Estimates for ideal, clean interfaces

At the ML-predicted r²SCAN+rVV10 level, hexagonal Co(101̄0) on a SrNbO₃(010) substrate shows a work of separation of 3.01 J/m².

At the ML-predicted r²SCAN+rVV10 level, CuCrO₂(11̄02) on a ThCl₄(001) substrate shows a work of separation of 0.76 J/m².

At the ML-predicted r²SCAN+rVV10 level, ZrTe₂(0001) on a Cd(101̄0) substrate shows a work of separation of 0.58 J/m².

At the ML-predicted r²SCAN+rVV10 level, TiB(001) on a Cu₂O(111) substrate (remark: this method failed a lab check: work of separation) shows a work of separation of 3.57 J/m².

According to ML-predicted r²SCAN+rVV10, monoclinic HfZrO₄(001) [ferroelectric hafnia (100)] on a SiO₂(001) [I4̄2d] substrate has a work of separation of 3.07 J/m².

According to ML-predicted r²SCAN+rVV10, PbS(100) on a MgF₂(110) substrate has a work of separation of 0.39 J/m².

At the ML-predicted r²SCAN+rVV10 level, NbGe₂(101̄0) on a BaPbO₃(121) substrate (remark: this method failed a lab check: work of separation) shows a work of separation of 3.26 J/m².

According to ML-predicted r²SCAN+rVV10, YbSi₂(112̄1) on a ZnAs(010) substrate (remark: this method failed a lab check: work of separation) has a work of separation of 1.21 J/m².

According to ML-predicted r²SCAN+rVV10, IrO₂(100) on a BaBiO₃(111) substrate (remark: this method failed a lab check: work of separation) has a work of separation of 2.22 J/m².

According to ML-predicted r²SCAN+rVV10, Cu3Au(111) on MgWO4(010) (wolframite structure) (remark: this method failed a lab check: a work of adhesion's change between two substrates) has a work of separation of 0.67 J/m².

According to ML-predicted r²SCAN+rVV10, Pd₃S(111) on a RbTmS₂(101̄4) substrate (remark: this method failed a lab check: work of separation) has a work of separation of 1.22 J/m².

According to ML-predicted r²SCAN+rVV10, Zn₂SnO₄(001) [spinel (100)] on an InN(112̄0) substrate has a work of separation of 1.93 J/m².

According to ML-predicted r²SCAN+rVV10, K₂PdCl₆(111) on a Xe(111) substrate has a work of separation of 0.12 J/m².

At the ML-predicted r²SCAN+rVV10 level, R-3c LaCuO3(01-12) on Pm-3m ScPd3(110) shows a work of separation of 4.26 J/m².

According to ML-predicted r²SCAN+rVV10, R-3m NaScO2(0001) on Cmcm BaPdS2(110) has a work of separation of 1.09 J/m².

At the ML-predicted r²SCAN+rVV10 level, P63/mmc Zr2N2S(0001) on P-3m1 CaZn2As2(0001) shows a work of separation of 0.75 J/m².

At the ML-predicted r²SCAN+rVV10 level, Zn(0001) on SrO(001) (rock salt structure) (remark: this method failed a lab check: a work of adhesion's change between two substrates) shows a work of separation of 0.79 J/m².

According to ML-predicted r²SCAN+rVV10, CoSi(110) on a CrB(010) substrate has a work of separation of 3.99 J/m².

At the ML-predicted r²SCAN+rVV10 level, Nb₃Te₄(101̄0) on a Li₃P(0001) substrate (remark: this method failed a lab check: work of separation) shows a work of separation of 0.95 J/m².

At the ML-predicted r²SCAN+rVV10 level, the Ca(001)–LiF(001) interface (remark: this method failed a lab check: a work of adhesion's change between two substrates) shows a work of separation of 0.28 J/m².

According to ML-predicted r²SCAN+rVV10, the Ga(010)–Sc₂Si₂O₇(110) interface (remark: this method failed a lab check: a work of adhesion's change between two substrates) has a work of separation of 0.55 J/m².

According to ML-predicted r²SCAN+rVV10, Pm-3m HfIr3(100) on P-43m Cu3TaS4(100) (remark: this method failed a lab check: work of separation) has a work of separation of 1.96 J/m².

At the ML-predicted r²SCAN+rVV10 level, Pt₂Si(100) on a LiC(011) substrate (remark: this method failed a lab check: work of separation) shows a work of separation of 1.31 J/m².

According to ML-predicted r²SCAN+rVV10, Ni₃Si(110) on a Ni(100) substrate has a work of separation of 4.89 J/m².